Au(100)/trigonal La2O3(0001) stack by ML-r2SCAN+rVV10 (remark: this method failed a lab check) => work per unit area to separate the interface into two free surfaces 0.9 J m-2
Fm-3m Pd(111) on Fm-3m Co2MnSn(111) by ML-r2SCAN+rVV10 (remark: this method failed a lab check) => work per unit area to separate the interface into two free surfaces 4.4 J m-2
F-43m ZnS(110) on F-43m InP(100) by ML-r2SCAN+rVV10 (remark: this method failed a lab check) => work per unit area to separate the interface into two free surfaces 0.7 J m-2
YNi2(100)/Ba3GeO(010) stack by ML-r2SCAN+rVV10 (remark: this method failed a lab check) => work per unit area to separate the interface into two free surfaces 1.6 J m-2